Machine-learning estimates, not calculations

BaSnF6(01-12)/Sr4P2O(001) was studied in ML-estimated r2SCAN+rVV10, where its work of separation equals 0.78 J/m².